Rough figures, taken from calculations and perturbed at random

[approximate HSE06] alpha-Al2O3 (R-3c), C on Al's site next to Mg on Al's site (remark: C_Al–Mg_Al(-4) has rearranged away from the named sites; the host may rearrange around C_Al–Mg_Al(-4); C_Al–Mg_Al(-4) may not be converged): transition level above valence band (-2/-4) = 5.91 eV
[approximate HSE06] wurtzite gallium nitride (#186), manganese–oxygen defect pair (MnGa–ON): transition level above valence band (+2/+1) = 0.28 eV
[approximate HSE06] wurtzite aluminum nitride, boron–zirconium defect pair (BAl–ZrAl): transition level above valence band (+2/+1) = 0.01 eV
[approximate HSE06] monoclinic HfO2 (P21/c), In on Hf's site next to Si on Hf's site (remark: the host may rearrange around In_Hf–Si_Hf(+1); the host may rearrange around In_Hf–Si_Hf(+2)): transition level above valence band (+2/+1) = 0.03 eV